Machine-learning estimates for real and hypothetical materials (not first-principles results):

When Al12 Au1 Sc4 (Im-3m) is calculated with ML-r²SCAN, the ω_p is 3.37 eV.
When Ca1 La1 Pt1 (P-62m) is calculated with ML-r²SCAN, the ω_p is 2.49 eV.
We ran ML-r²SCAN on Au11 Ca1 Ga1 (C2/m) and found that its ω_p is 5.12 eV.
We ran ML-r²SCAN on Al4 Ga8 Sr1 (I4/mmm) and found that its ω_p is 6.89 eV.
We ran ML-r²SCAN on ordered TaGa0.5Al0.5 (Cmcm) and found that its ω_p is 3.08 eV.
We ran ML-r²SCAN+rVV10, from the Fermi surface on C19 Co5 Sc15 (Cm) and found that its average Drude plasma frequency is 1.44 eV.
We ran ML-r²SCAN on Cu1 Mg1 Y1 Zn1 (F-43m) and found that its ω_p is 5.26 eV.
When Pt2W3Mn4 (P-3m1) is calculated with ML-r²SCAN, the ω_p is 2.70 eV.
We ran ML-r²SCAN on ScPd4In (F-43m) and found that its ω_p is 3.97 eV.
We ran ML-r²SCAN+rVV10 on Ba2 Ga1 Te1 (Cmcm) and found that its ω_p is 1.64 eV.
We ran ML-r²SCAN, from the Fermi surface on Ge1 Pd1 Te1 (P213) and found that its average Drude plasma frequency is 1.80 eV.
When Ca2 Ga3 Ni1 Pt4 (P-4m2) is calculated with ML-r²SCAN, the ω_p is 3.31 eV.
When Ca2Pd3 (Cmce) is calculated with ML-r²SCAN, the ω_p is 3.36 eV.
We ran ML-r²SCAN on Ca1 La4 Mg1 (P4/mmm) and found that its ω_p is 2.55 eV.
We ran ML-r²SCAN on In1 Ni5 Pt6 (P2/m) and found that its ω_p is 5.29 eV.
When In3 Y5 (P63/mcm) is calculated with ML-r²SCAN, the ω_p is 1.68 eV.
We ran ML-r²SCAN on La7Y2 (P-62m) and found that its ω_p is 2.17 eV.
When Ho2 Ir6 Lu1 P6 (P4/mmm) is calculated with ML-r²SCAN, the ω_p is 3.44 eV.
When Re3Pt4 (P63/m) is calculated with ML-r²SCAN, the ω_p is 3.25 eV.
When Ba1 Co1 Rh6 Sb3 (P-6m2) is calculated with ML-r²SCAN, the ω_p is 2.61 eV.
We ran ML-r²SCAN on Be3 Cr3 N2 O1 Sc6 (Pnma) and found that its ω_p is 1.57 eV.
We ran ML-r²SCAN on Al12 Co7 Mg1 Nb14 Pt1 (R-3m) and found that its ω_p is 1.83 eV.
When Al4 Ga3 Pt1 Zn1 (Cmcm) is calculated with ML-r²SCAN, the ω_p is 5.60 eV.
When Pt1 Ta4 Zn2 (P6222) is calculated with ML-r²SCAN, the ω_p is 2.77 eV.